Calculated results with some random noise added

formula; space group; system; theory; remark; result
α-Al2O3; -; Mn_i^+3, unpaired electrons: 2; approximate r2SCAN; "If the spin changes on the way, to 4 unpaired electrons, the barrier in r2SCAN could be as low as 2.45 eV; In HSE06 the form with 4 unpaired electrons is 0.11 eV lower, and its own barrier is 2.27 eV"; migration energy (in all three dimensions) 3.81 eV
ferroelectric orthorhombic HfO2; -; substitutional Sr on the Hf sublattice beside N substituting for O; approximate HSE06; -; ε(0/-1) above the valence band maximum 2.31 eV
α-quartz SiO2; -; Mg on Si's site next to Sn on Si's site; approximate HSE06; -; energy lowering upon pairing, Mg_Si(-1) + Sn_Si(0) → Mg_Si–Sn_Si(-1) 0.29 eV
β-Ga2O3; -; Zn on Ga's site next to interstitial H; approximate HSE06; -; binding energy evaluated at the host's own trapped hole's level -0.2 eV
cubic Sc2O3; -; single Mg atom replacing Sc adjacent to N substituting for O; approximate HSE06; "Mg_Sc–N_O(+4) can rearrange into a lower defect; the host may rearrange around Mg_Sc–N_O(+4)"; +4/+3 level below the conduction band minimum 5.09 eV
monoclinic ZrO2; -; Ga atom occupying a Zr site next to a vacancy on the O site; approximate HSE06; -; transition level above valence band (+1/-1) 3.49 eV
4H-SiC; -; complex of the Ga-on-Si substitution and interstitial C at nearest-neighbour separation; approximate HSE06; -; defect-pair binding energy for Ga_Si(-1) + C_i(+2) → Ga_Si–C_i(+1) 0.99 eV
zinc-blende GaAs; -; N_As-V_Ga pair; approximate HSE06; v_Ga can rearrange into a lower defect; binding energy (positive if they attract) (Fermi level at the valence band's top) 0.53 eV
HfZrO4; Pc; Ta at a site normally held by Hf and Al occupying one Zr site side by side, an ordered alloy; approximate HSE06; -; complex binding energy, Al_Zr(-1) + Ta_Hf(-1) → Al_Zr–Ta_Hf(-2) 0.22 eV
BN; P63/mmc; He interstitial with charge 0, hexagonal; approximate r2SCAN; -; hopping barrier for long-range diffusion (within the (0 0 1) plane) 0.3 eV
wurtzite GaN; -; substitutional Mg on the Ga sublattice paired with a Mn atom occupying a Ga site; approximate HSE06; -; stabilization energy of the pair in Mg_Ga(-1) + Mn_Ga(-1) → Mg_Ga–Mn_Ga(-2) -0.18 eV